Estimates for ideal, clean interfaces

Q: What does estimated r2SCAN+rVV10 give for P6₃/mmc V₂AlC(0001) deposited on Pm3̄m TiRu(110)?
A: The interfacial work of separation is 5.5 J/m2.

Task: estimate the estimated r2SCAN+rVV10 result for Pm3̄m SrHg(110) deposited on Fm3̄m Rb₂S(111) (remark: this method failed a lab check: work of separation).
Answer: interfacial work of separation 0.3 J/m2

Task: estimate the estimated r2SCAN+rVV10 result for Pm3̄m ScRh₃(100) deposited on C2/c Cu₆Sn₅(001).
Answer: interfacial work of separation 3.6 J/m2

Task: estimate the estimated r2SCAN+rVV10 result for Fm3̄m Rh(100) deposited on P6/mmm YSi₂(101̄1).
Answer: interfacial work of separation 4.6 J/m2

Task: estimate the estimated r2SCAN+rVV10 result for Pm-3m ZrRu(100) on F-43m ZnSe(110) (remark: this method failed a lab check: work of separation).
Answer: interfacial work of separation 2.2 J/m2

Q: What does estimated r2SCAN+rVV10 give for P-6m2 MoP(10-10) on C2/c MgGeO3(110) (remark: this method failed a lab check: work of separation)?
A: The interfacial work of separation is 0.6 J/m2.

Task: estimate the estimated r2SCAN+rVV10 result for R-3m KDyS2(0001) on Cmc21 Cs2S3(110).
Answer: interfacial work of separation 0.5 J/m2

Task: estimate the estimated r2SCAN+rVV10 result for P4/mmm PdHg(101) deposited on P6₃/mmc Mg(0001).
Answer: interfacial work of separation 2 J/m2

Task: estimate the estimated r2SCAN+rVV10 result for Sr(001) on Si3N4(0001) (α-silicon nitride structure) (remark: this method failed its lab check).
Answer: interfacial work of separation 1.8 J/m2

Q: What does estimated r2SCAN+rVV10 give for I4/mmm Gd₂BiO₂(001) deposited on C2/m Ni₃Sn₄(001)?
A: The interfacial work of separation is 2.2 J/m2.

Q: What does estimated r2SCAN+rVV10 give for I4/mmm ZrH₂(101) deposited on P3̄m1 ZrTe₂(0001)?
A: The interfacial work of separation is 0.7 J/m2.

Task: estimate the estimated r2SCAN+rVV10 result for a film of Hf(0001) on TiAl-terminated antiperovskite-structured Ti₃AlC(001) (remark: this method has passed no lab check, and failed one on pairs that react).
Answer: interfacial work of separation 3.5 J/m2